Surrogate-model predictions

Task: estimate the ML-predicted r2SCAN+rVV10 result for Pa-3 ZnSe2(100) on P4/nmm AgLaOS(001).
Answer: work of separation 0.81 J m-2

Q: What does ML-predicted r2SCAN+rVV10 give for Fm-3m Co2FeAl(110) on Pm-3m NiAl(110)?
A: The work of separation is 4.64 J m-2.

Task: estimate the ML-predicted r2SCAN+rVV10 result for R-3m PdCoO2(01-15) on Pca21 HfO2(100) (remark: this method failed a lab check: work of separation).
Answer: work of separation 1.69 J m-2

Task: estimate the ML-predicted r2SCAN+rVV10 result for Pm-3m PrMg(100) on R3m NiS(02-21).
Answer: work of separation 3.23 J m-2

Task: estimate the ML-predicted r2SCAN+rVV10 result for TiAl(110) (P4/mmm) grown on MgTe2(110) (Pa-3) (remark: this method failed a lab check: work of separation).
Answer: work of separation 1.84 J m-2

Q: What does ML-predicted r2SCAN+rVV10 give for HfRu(110) (Pm-3m) grown on Zr5Te4(100) (I4/m)?
A: The work of separation is 1.67 J m-2.

Q: What does ML-predicted r2SCAN+rVV10 give for Zr2Ni(101) (I4/mcm) grown on Sn(110) (I4_1/amd)?
A: The work of separation is 3.09 J m-2.

Task: estimate the ML-predicted r2SCAN+rVV10 result for RuAl(110) (Pm-3m) grown on Sr(0001) (P6_3/mmc).
Answer: work of separation 2.21 J m-2

Task: estimate the ML-predicted r2SCAN+rVV10 result for Mo3Si(111) (Pm-3n) grown on Li2CeP2(0001) (P-3m1) (remark: this method failed a lab check: work of separation).
Answer: work of separation 2.36 J m-2

Task: estimate the ML-predicted r2SCAN+rVV10 result for SrS2(001) (I4/mcm) grown on KZnF3(100) (Pm-3m).
Answer: work of separation 0.99 J m-2

Q: What does ML-predicted r2SCAN+rVV10 give for β-YF3-structured YF3(001) with a La(001) overlayer (remark: this method failed a lab check: a work of adhesion's change between two substrates)?
A: The work of separation is 1.01 J m-2.

Task: estimate the ML-predicted r2SCAN+rVV10 result for Hf5Si3(10-10) (P6_3/mcm) grown on Ta3B2(110) (P4/mbm).
Answer: work of separation 5.29 J m-2

Q: What does ML-predicted r2SCAN+rVV10 give for In(001) (I4/mmm) grown on Zr2Ni(211) (I4/mcm)?
A: The work of separation is 2.91 J m-2.

Task: estimate the ML-predicted r2SCAN+rVV10 result for Bi(01-15) (R-3m) grown on TiO2(100) (P4_2/mnm) (remark: this method failed a lab check: work of separation).
Answer: work of separation 0.3 J m-2

Task: estimate the ML-predicted r2SCAN+rVV10 result for ScAl3(110) (Pm-3m) grown on MoTe2(001) (P2_1/m).
Answer: work of separation 1.02 J m-2

Task: estimate the ML-predicted r2SCAN+rVV10 result for Lu(10-11) (P6_3/mmc) grown on AlInN2(010) (Pmc2_1) [wurtzite (10-10)] (remark: this method failed a lab check: work of separation).
Answer: work of separation 3.17 J m-2

Task: estimate the ML-predicted r2SCAN+rVV10 result for rhombohedral trifluoride-structured AlF3(10−10) with a Bi(0001) overlayer (remark: this method failed a lab check: a work of adhesion's change between two substrates).
Answer: work of separation 0.17 J m-2

Task: estimate the ML-predicted r2SCAN+rVV10 result for Ta2C(01-11) (P-3m1) grown on ZnS(100) (F-43m) (remark: this method failed a lab check: work of separation).
Answer: work of separation 2.23 J m-2

Task: estimate the ML-predicted r2SCAN+rVV10 result for CuI(111)B (F-43m) grown on AlPO4(0001) (P3_121).
Answer: work of separation 0.3 J m-2

Q: What does ML-predicted r2SCAN+rVV10 give for TbHg(110) (Pm-3m) grown on TaB2(10-12) (P6/mmm)?
A: The work of separation is 3.07 J m-2.

Q: What does ML-predicted r2SCAN+rVV10 give for TaRu(111) (P4/mmm) grown on CrB(111) (Cmcm)?
A: The work of separation is 4.58 J m-2.

Task: estimate the ML-predicted r2SCAN+rVV10 result for Ti(10-10) (P6_3/mmc) grown on NaCl(100) (Fm-3m) (remark: this method failed a lab check: work of separation).
Answer: work of separation 0.74 J m-2

Task: estimate the ML-predicted r2SCAN+rVV10 result for Pnma MoO3(100) on Pnma CaTiO3(010).
Answer: work of separation 0.79 J m-2

Task: estimate the ML-predicted r2SCAN+rVV10 result for NdCd(111) (Pm-3m) grown on Al(111) (Fm-3m).
Answer: work of separation 2.1 J m-2